Estimates from a network trained on simulations for materials that may not exist:

Task: estimate the ML-r2SCAN meta-GGA result for PtZnAl7Sr4 (Pnma, #62).
Answer: modulus of rigidity 34.9 GPa